| compound | symmetry | system | theory | result |
|---|---|---|---|---|
| (104) tetragonal Fe₃MnAl₄ surface | P4/mmm | - | ML-r²SCAN | energy of adsorption of OH (r²SCAN meta-GGA) -1.02 eV |
| orthorhombic LaAlO₃ (lanthanum aluminium oxide) | Pnma | oxygen diffusion via vacancies, ion charge: -2, path: the easiest | ML-r²SCAN on a learned potential's paths | migration barrier Em 0.48 eV |